Estimates for ideal, clean interfaces

Within surrogate r2SCAN+rVV10, LiBr(100) on top of InPO4(011) is found to have a work of separation per unit area of 0.82 J/m^2.

Pd(111) on top of Cu3Au(111) was studied in surrogate r2SCAN+rVV10, where its work of separation per unit area equals 3.77 J/m^2.